Rough figures, taken from calculations and perturbed at random.

For a system consisting of the InAsSb (Sb fraction 0.1875)–InAsSb (Sb fraction 0.0625) heterointerface, pseudomorphic on InAs(110), the approximate HSE06 + spin-orbit coupling valence band offset ΔE_v (positive if lower in InAs0.9375Sb0.0625) is 0.22 eV.
The approximate HSE06 + spin-orbit coupling number for the valence band offset ΔE_v (positive if lower in Al0.4375Ga0.5625N) of the GaN–AlGaN (Al fraction 0.4375) heterointerface, pseudomorphic on GaN(10−10) (remark: this method failed a lab check: barrier for holes) is about 0.2 eV.
As for Al0.0625Ga0.9375As0.0625Sb0.9375/InP0.6875Sb0.3125 on GaSb(001), the valence band offset ΔE_v (positive if lower in InP0.6875Sb0.3125) with approximate HSE06 + spin-orbit coupling comes out at 0.14 eV.
For the ZnSTe (Te fraction 0.5)–MgS heterointerface, pseudomorphic on GaAs(001), the valence band offset ΔE_v (positive if lower in MgS) expected from approximate HSE06 + spin-orbit coupling is about 2.38 eV.
Note on In0.4375Al0.5625As0.25Sb0.75/In0.9375Al0.0625As0.8125Sb0.1875 on InP0.625Sb0.375(001): valence band offset ΔE_v (positive if lower in In0.9375Al0.0625As0.8125Sb0.1875) with approximate HSE06 + spin-orbit coupling is 0.11 eV.
